Rough figures, taken from calculations and perturbed at random.

[approximate PBE0] The ε(+1/0) − E_v for a nearest-neighbor Ga(Al)–Ti(Al) pair in corundum (Al2O3) is about 4.60 eV.
Approximate PBE0 ε(+1/0) − E_v for C(Al) in sapphire (Al2O3): 4.87 eV.
With exchange and correlation described by approximate r²SCAN, the ε(+2/0) − E_v for Si on In's site next to interstitial H in zinc-blende InP (F-43m) is 0.75 eV.
Note that the approximate r²SCAN ε(+1/0) − E_v for a nearest-neighbor Cl(S)–Cl(S) pair in 2H-WS2 (P6_3/mmc) is 0.66 eV.
The approximate HSE ε(0/−1) − E_v for a nearest-neighbor V(Ge)–V(Si) pair in zinc blende Si0.5Ge0.5 (ordered arrangement of the alloy atoms) (remark: v_Ge–v_Si(0) can rearrange into a lower defect; v_Ge–v_Si can rearrange into a lower defect) is about -0.1 eV.
The ε(0/−2) − E_v for Ca(Hf) in monoclinic HfO2 (remark: the host may rearrange around Ca_Hf(0)), according to approximate HSE, is 1.8 eV.
Method: approximate HSE; property: ε(+1/0) − E_v; structure: Mg on In's site next to P on In's site in zinc-blende InP (F-43m); value: 1.4 eV.
For the ε(+2/+1) − E_v for a nearest-neighbor C(Si)–O(C) pair in 3C-SiC (F-43m), the approximate HSE value is about 1.62 eV.
For a nearest-neighbor Hf(Al)–Zr(Al) pair in AlN (aluminum nitride), the ε(+1/0) − E_v at the approximate HSE level of theory is about 4.70 eV.
For the ε(+2/+1) − E_v for a nearest-neighbor Hf(Al)–Si(Al) pair in AlN (aluminum nitride), the approximate HSE value is about 4.95 eV.
